# Learned estimates of DFT results for possibly hypothetical materials (not calculations)

compound	space group	case	method	result
rhombohedral Li₂Mg₃Cl₂F₆	R3̄m	-	ML-r²SCAN	magnetic moment 0.000 μB/atom
triclinic CaBeZn₂In₄Se₁₀	P1	T/K = 300	ML-r2SCAN+rVV10	median v_g of heat-carrying phonons 1.69 km/s
hexagonal Al₃O₃(BO₃)	P6₃/m	Clᵢ	ML-r2SCAN, against HSE06's band edges	deepest defect energy level (above the VBM or below the CBM, whichever is closer) 3.03 eV
triclinic ZrTa₅NbNiB₄	P1	-	ML-r²SCAN	energy of cohesion 7.40 eV/atom